Estimated by a model fitted to DFT

- I-4 Cu2ZnSnSe4 (100) with an I4mm Pb2ZrTiO6 (110) [perovskite (100)] overlayer: ML-estimated r2SCAN+rVV10 work of separation (WoS) 0.45 J m-2
- Im-3m Li (100) with a P6/mmm AlB2 (10-11) overlayer: ML-estimated r2SCAN+rVV10 work of separation (WoS) 1.92 J m-2
- Fm-3m HfN (100) with a P4/mmm FePt (001) overlayer: ML-estimated r2SCAN+rVV10 work of separation (WoS) 2.84 J m-2
- R-3m KErS2 (0001) with an I4/mmm Sr4P2O (110) overlayer: ML-estimated r2SCAN+rVV10 work of separation (WoS) 0.81 J m-2
- F-43m CdSe (110) with a Cmcm FeAl6 (100) overlayer: ML-estimated r2SCAN+rVV10 (remark: this method failed a lab check: work of separation) work of separation (WoS) 1.1 J m-2
- P6/mmm YCu5 (0001) with a P6_3/mmc ZrNi3 (0001) overlayer: ML-estimated r2SCAN+rVV10 work of separation (WoS) 3.67 J m-2
- P6_3mc GaN (11-20) with a Cmcm ZrSi (010) overlayer: ML-estimated r2SCAN+rVV10 (remark: this method failed a lab check: work of separation) work of separation (WoS) 2.47 J m-2
- Pm-3m CsAu (110) with a R-3 CaSnO3 (01-12) overlayer: ML-estimated r2SCAN+rVV10 work of separation (WoS) 0.54 J m-2